A fitted model's guesses for materials that may not exist

According to an ML model of a dielectric-dependent hybrid+SOC, SrZrO3/PbSnO3 on LaScO3(001) (remark: this method failed a lab check) has a barrier height for electrons going from SrZrO$_{3}$ to PbSnO$_{3}$ of -1.85 eV.
At the ML model of a dielectric-dependent hybrid+SOC level, KTa0.25Sb0.75O3/Ba0.5Sr0.5TiO3 on AgSbO3(001) (remark: this method failed a lab check) shows a barrier height for electrons going from KTa$_{0.25}$Sb$_{0.75}$O$_{3}$ to Ba$_{0.5}$Sr$_{0.5}$TiO$_{3}$ of 0.70 eV.
At the ML model of a dielectric-dependent hybrid+SOC level, the PbTiO$_{3}$/AgNbO$_{3}$ heterojunction on a (001) Sr$_{0.5}$Ca$_{0.5}$HfO$_{3}$ substrate (remark: this method failed a lab check) shows a barrier height for electrons going from PbTiO$_{3}$ to AgNbO$_{3}$ of -0.38 eV.
According to an ML model of a dielectric-dependent hybrid+SOC, the PbTi$_{0.75}$Zr$_{0.25}$O$_{3}$/KNb$_{0.5}$Ta$_{0.5}$O$_{3}$ heterojunction on a (001) BaHf$_{0.25}$Ti$_{0.75}$O$_{3}$ substrate (remark: this method failed a lab check) has a barrier height for electrons going from PbZr$_{0.25}$Ti$_{0.75}$O$_{3}$ to KTa$_{0.5}$Nb$_{0.5}$O$_{3}$ of -0.11 eV.